Machine-learning estimates, not calculations

GeSb2Te4(0001) [R-3m] deposited on BaMg2As2(0001) [P-3m1]
functional: ML-predicted r²SCAN+rVV10
ideal work of separation (W_sep): 0.6 J m⁻²

NiS(11-20) [R3m] deposited on C(111) [Fd-3m]
functional: ML-predicted r²SCAN+rVV10
remark: this method failed a lab check: work of separation
ideal work of separation (W_sep): 3 J m⁻²

Ir(100) [Fm-3m] deposited on Bi2MgO6(100) [P42/mnm]
functional: ML-predicted r²SCAN+rVV10
remark: this method failed a lab check: work of separation
ideal work of separation (W_sep): 3.5 J m⁻²

V3Ge(110) [Pm-3n] deposited on InSb(110) [F-43m]
functional: ML-predicted r²SCAN+rVV10
remark: this method failed a lab check: work of separation
ideal work of separation (W_sep): 2.9 J m⁻²

Y2BiO2(101) [I4/mmm] deposited on CoGa(110) [Pm-3m]
functional: ML-predicted r²SCAN+rVV10
ideal work of separation (W_sep): 1.4 J m⁻²

CuPd(110)/GaPO4(01−12) (berlinite type) interface
functional: ML-predicted r²SCAN+rVV10
remark: this method failed a lab check: a work of adhesion's change between two substrates
separation work: 0.8 J m⁻²

P63/mmc LiO(10-12) on P42/nmc HgI2(001)
functional: ML-predicted r²SCAN+rVV10
ideal work of separation (W_sep): 0.4 J m⁻²

P63/mmc ZrNi3(10-10) on I-42d AgAlS2(101)
functional: ML-predicted r²SCAN+rVV10
remark: this method failed a lab check: work of separation
ideal work of separation (W_sep): 2.1 J m⁻²

LuRh2(110) [Fd-3m] deposited on HfSi(001) [Pnma]
functional: ML-predicted r²SCAN+rVV10
ideal work of separation (W_sep): 3.9 J m⁻²

TiGe2(111) [Fddd] deposited on Pd(100) [Fm-3m]
functional: ML-predicted r²SCAN+rVV10
ideal work of separation (W_sep): 3.7 J m⁻²

Be(0001)/SrMoO3(110) (cubic perovskite type) interface
functional: ML-predicted r²SCAN+rVV10
remark: this method has passed no lab check, and failed one on pairs that react
separation work: 2.1 J m⁻²

I41/amd Mg2NF(001) on Fd-3m ZnGa2O4(100)
functional: ML-predicted r²SCAN+rVV10
ideal work of separation (W_sep): 1.8 J m⁻²

P4/mmm CoPt(001) on Im-3m W(100)
functional: ML-predicted r²SCAN+rVV10
ideal work of separation (W_sep): 5.3 J m⁻²

Co2FeSi(111) [Fm-3m] deposited on LaSn3(111) [Pm-3m]
functional: ML-predicted r²SCAN+rVV10
ideal work of separation (W_sep): 3 J m⁻²

Pt(111)/N-terminated Ta2N(−12−11) (ε-Fe2N type) interface
functional: ML-predicted r²SCAN+rVV10
remark: this method has passed no lab check, and failed one on pairs that react
separation work: 4.2 J m⁻²

Ta2C(01-11) [P-3m1] deposited on NdPt2(110) [Fd-3m]
functional: ML-predicted r²SCAN+rVV10
ideal work of separation (W_sep): 3.5 J m⁻²

NiB(010) [Cmcm] deposited on MoSe2(0001) [P63/mmc]
functional: ML-predicted r²SCAN+rVV10
remark: this method failed a lab check: work of separation
ideal work of separation (W_sep): 0.8 J m⁻²

Hf(0001)/TiO2(110) (rutile structure) interface
functional: ML-predicted r²SCAN+rVV10
remark: this method failed a lab check: a work of adhesion's change between two substrates
separation work: 3.2 J m⁻²

Ta2B(001) [I4/mcm] deposited on CuGaO2(01-12) [R-3m]
functional: ML-predicted r²SCAN+rVV10
remark: this method failed a lab check: work of separation
ideal work of separation (W_sep): 2.7 J m⁻²

Pnma NiGe(001) on Pm-3m ZrRu(110)
functional: ML-predicted r²SCAN+rVV10
ideal work of separation (W_sep): 3.5 J m⁻²

Bi(0001) on TiSi(001) (FeB structure)
functional: ML-predicted r²SCAN+rVV10
remark: this method has passed no lab check, and failed one on pairs that react
separation work: 1 J m⁻²

P42/mnm RuO2(100) on Imma BaAg2(112)
functional: ML-predicted r²SCAN+rVV10
ideal work of separation (W_sep): 2.4 J m⁻²

NiSi2(111) [Fm-3m] deposited on C(0001) [P63/mmc]
functional: ML-predicted r²SCAN+rVV10
ideal work of separation (W_sep): 0.3 J m⁻²

Gd2BiO2(101) [I4/mmm] deposited on Ag(100) [Fm-3m]
functional: ML-predicted r²SCAN+rVV10
ideal work of separation (W_sep): 1.1 J m⁻²